compound  method  remark  formation energy per atom [eV atom⁻¹]
amorphous Ge24Te63Se13  ML-r2SCAN+rVV10  a learned potential made the glass  0.03
amorphous Mg68Ir32 oxide  ML-r2SCAN+rVV10  a learned potential made the glass  -2.34
amorphous Ge35Ti34Ta31 oxide  ML-r2SCAN+rVV10  a learned potential made the glass  -2.65
amorphous Te80Sr20  ML-r2SCAN meta-GGA  a learned potential made the glass  -0.39
amorphous (Al2O3)0.364(ZnO)0.406(HfO2)0.196(Y2O3)0.035  ML-r2SCAN+rVV10  a learned potential made the glass  -2.95
amorphous Si75Ge18Al7 oxide  ML-r2SCAN+rVV10  a learned potential made the glass  -2.74
amorphous Cu92Si8 oxide  ML-r2SCAN+rVV10  a learned potential made the glass  -1.28
amorphous (MgO)0.69(SiO2)0.22(ZnO)0.09  ML-r2SCAN+rVV10  a learned potential made the glass  -2.85
amorphous (Ta2O5)0.508(BaO)0.333(B2O3)0.158  ML-r2SCAN+rVV10  a learned potential made the glass  -3.04
amorphous Ge29S55Te16  ML-r2SCAN+rVV10  a learned potential made the glass  -0.20
amorphous Ge25As17Se58 (at.%)  ML-r2SCAN+rVV10  a learned potential made the glass  -0.13
amorphous Zr0.89Al0.11O0.99N0.63  ML-r2SCAN+rVV10  a learned potential made the glass  -2.80
amorphous Si52C48 (ρ = 2.209 g/cm³)  ML-r2SCAN+rVV10  a learned potential made the glass  0.38
amorphous Ge53P12S35 (at.%)  ML-r2SCAN+rVV10  a learned potential made the glass  -0.05
amorphous (In2O3)0.307(GeO2)0.314(SnO2)0.235(ZnO)0.144  ML-r2SCAN+rVV10  a learned potential made the glass  -1.76
amorphous Ta36As19Se42S3 (at.%)  ML-r2SCAN+rVV10  a learned potential made the glass  -0.63